Estimates, from a fitted model

Columns: ML-estimated θ_D [kelvins]; ML-estimated enthalpy of formation from the elements [eV/atom]; ML-estimated polycrystalline shear modulus [GPa]; ML-estimated bulk modulus [GPa]
NiFeSiF | 406 -1.14 56 140
W0.05V0.95B2 | 1036 -0.70 235 260
DyPbCr | 197 -0.34 32.7 67
Re2Si0.1C0.9 | 403 -0.08 167 380
Y8Pt5C12 | 367 -0.55 67 150
BaCr2P2 | 350 -0.79 41.4 66
Ti3GeTe | 321 -0.74 57 110
La0.95Sr0.05Ni2PGe | 367 -0.88 58 120
Dy19Mn9Fe19Ir34Ru19 | 263 -0.42 76 190
Pd5GeAu | 256 -0.29 47.2 170
YS3Al9 | 396 -0.61 33.2 71
LaRuNiO4 | 398 -2.12 57 150
CrGeSe3 | 233 -0.54 21.8 41
hexagonal Ti3Al0.3Ga0.7 (P63/mmc) | 444 -0.31 56 110
Ni2P4O13 | 534 -2.16 46.6 73
Li5.54PS4.2O1.05Cl1.46 | 345 -1.53 16.2 32
TiNb2Ni2Ge | 407 -0.50 92 190
Ba2Al2GeO7 | 414 -3.13 42.9 90
Sr8Ga7.45Si38.55 | 420 -0.21 44.8 75
Y1.95In0.05O3 | 488 -3.91 66 150
Ti0.9Al1.1 | 544 -0.40 73 110
CuRh2Se3.82Te0.18 | 194 -0.44 23.9 100
CaPdCu4 | 325 -0.25 43.3 110
ScCo2Sb20 | 232 -0.14 31.2 61